Compound; Symmetry; Case; Theory; Remark; Result
CaSF; I4/mmm; -; ML-r²SCAN; -; total (electronic + ionic) dielectric constant 9.4
LuLi₂BaCs₂F₉; I4/m; -; ML-HSE06; -; total (electronic + ionic) dielectric constant 9.7
Pnma Ni2Si(100) on Fm-3m Rb2Se(111); -; -; ML-r2SCAN+rVV10; this method failed a lab check; interface separation energy 0.89 J/m^2
Cu₂Mg₅Sr; Immm; -; ML-r²SCAN; -; shear modulus of elasticity 20.6 GPa
interface between Ir₃W and a-SiO₂; -; -; ML-r²SCAN; "a learned potential made the glass; this method failed a lab check"; effective metal work function 4.71 eV
MgZn8TeSe8; I-4m2; (100) surface; ML-r²SCAN; -; E_surf 0.43 J/m^2
WNp₂O₇; Pmn2₁; (110) surface, from the bulk band edges; ML-r2SCAN+rVV10; -; ionization potential (IP) 5.26 eV
YAsO₃; P-43n; -; ML-r2SCAN+rVV10; -; E_form -2.62 eV atom⁻¹
Bi₂Pt₂Ca; P4/nmm; -; ML-HSE06; -; predicted energy gap 0.00 eV
calcium in nickel at 500 K; -; -; ML-r²SCAN; -; ΔG_seg (bulk → GB) -1.63 eV
Ba₀.₅Sr₀.₅Zr₀.₂₅Ge₀.₇₅O₃–La₀.₅Bi₀.₅Ga₀.₂₅Sc₀.₇₅O₃ heterointerface, coherently strained to (001)-oriented SrHf₀.₅Ge₀.₅O₃; -; -; an ML model of a dielectric-dependent hybrid + spin-orbit coupling; this method failed a lab check; conduction band offset ΔEc (positive if lower in Ba₀.₅Sr₀.₅Zr₀.₂₅Ge₀.₇₅O₃) 0.72 eV
BaAs₃; P2₁/c; -; ML-r²SCAN; -; bulk modulus B 36.0 GPa